Estimated by a model fitted to DFT

| Formula | Case | Method | Remark | Ε(0/-2) referenced to the valence band edge [eV] |
|---|---|---|---|---|
| monoclinic HfO2 | nearest-neighbour pair of P on the Hf sublattice and Al on the Hf sublattice | ML-predicted HSE06 | shallow levels aren't counted | 4.3 |